Machine-learning estimates, not calculations

| crystal | method | remark | result |
|---|---|---|---|
| P6/mmm NbAu2(10-10) on P-3m1 Mg3Sb2(01-11) | ML-r2SCAN+rVV10 | this method failed a lab check: work of separation | work per unit area to separate the interface into two free surfaces 2.05 J/m² |
| trigonal MgBr2(0001)/tetragonal BaCu2O2(100) interface | ML-r2SCAN+rVV10 | - | work per unit area to separate the interface into two free surfaces 0.31 J/m² |
| trigonal TiTe2(0001)/rhombohedral Ca2AsI(0001) interface | ML-r2SCAN+rVV10 | this method failed a lab check: work of separation | work per unit area to separate the interface into two free surfaces 0.16 J/m² |
| tetragonal Nb5Si3(101)/orthorhombic CuTe(001) interface | ML-r2SCAN+rVV10 | - | work per unit area to separate the interface into two free surfaces 1.53 J/m² |
| hexagonal Ti2InN(10-10)/delafossite PtCoO2(01-12) interface | ML-r2SCAN+rVV10 | - | work per unit area to separate the interface into two free surfaces 2.25 J/m² |
| B-ended aluminium diboride-structured HfB2(0001)/Cr(110) interface | ML-r2SCAN+rVV10 | this method has passed no lab check, and failed one on pairs that react | reversible work per unit area to separate the interface into two free surfaces 5.57 J/m² |
| GeO2(101) (rutile type)/Ru(0001) interface | ML-r2SCAN+rVV10 | this method failed a lab check: a work of adhesion's change between two substrates | reversible work per unit area to separate the interface into two free surfaces 2.09 J/m² |
| monoclinic Ni3Sn4(001)/γ-AgI(100) interface | ML-r2SCAN+rVV10 | this method failed a lab check: work of separation | work per unit area to separate the interface into two free surfaces 0.66 J/m² |
| bcc Ta(110)/cubic CsAu(100) interface | ML-r2SCAN+rVV10 | this method failed a lab check: work of separation | work per unit area to separate the interface into two free surfaces 1.56 J/m² |
| Pm-3m Ni3Si(110) on R-3m CuInO2(11-20) | ML-r2SCAN+rVV10 | this method failed a lab check: work of separation | work per unit area to separate the interface into two free surfaces 2.62 J/m² |
| orthorhombic Ti6Ge5(010)/cubic SrHg(100) interface | ML-r2SCAN+rVV10 | - | work per unit area to separate the interface into two free surfaces 1.94 J/m² |
| Cmcm TiSi2(010) on P4/nmm SmSF(001) | ML-r2SCAN+rVV10 | this method failed a lab check: work of separation | work per unit area to separate the interface into two free surfaces 1.65 J/m² |